Mo12CrSi23 (P1) was studied in ML-DFT (r2SCAN), where its current spin polarization equals -26 %. Within ML-DFT (r2SCAN), Zr4Ni2Zn3 (P2/m) (remark: probably metallic, and in good metals electrons carry most of the heat) is found to have a minimum lattice thermal conductivity κ_min of 0.805 W/(m K). Within ML-r2SCAN+U+rVV10, PbTi3(P2O7)4 (R3) is found to have a volumetric mass density of 3.33 g/cm³. Within ML-DFT (r2SCAN), Y3Pt2Ge4 (C2/m) is found to have a DOS(EF) (with SOC) of 0.371 per eV per atom. PuI2Cl2 (Cmmm) was studied in ML-r2SCAN+D4, where its Young's modulus E equals 18.3 GPa. Within ML-r2SCAN+U shifted to the HSE06 gap, CaNi2(As2O7)2 (P1) is found to have a direct absorption coefficient at 589 nm of 4.2 per μm. Cd3Te2Se (P3m1) was studied in ML-r2SCAN+rVV10 and r2SCAN, where its largest squared electromechanical coupling factor for thickness-shear vibration equals 0.8 %. Within ML-r2SCAN with HSE06 band edges, C incorporated on the P sublattice in LiBeP (P4/nmm) (growth conditions giving the lowest defect formation energy) (remark: further charges may be stable) is found to have a defect formation energy at the valence band maximum (q = 0) of 2.31 eV. LiMg2Ga2AlTe5 (Cmcm) was studied in ML-r2SCAN+rVV10, where its net magnetization equals 0.000 μB/atom. Within ML-DFT (r2SCAN), CaSn2B2O8 (P-1) is found to have a ΘD of 574 K. HfSc7Ti16Si16 (Pbcm) was studied in ML-DFT (r2SCAN), where its vibrational Helmholtz free energy at 600 K equals -85 meV atom⁻¹. cadmium hydroxyfluoride (Pnma) (evaluated at temperature T = 300 K) was studied in ML-DFT (r2SCAN), where its CV equals 2.52 MJ/(m³ K).